crystal  symmetry  method  cohesive energy with spin-orbit coupling [eV/atom]
tetragonal Zn2InAg7  #139  ML-r²SCAN  2.55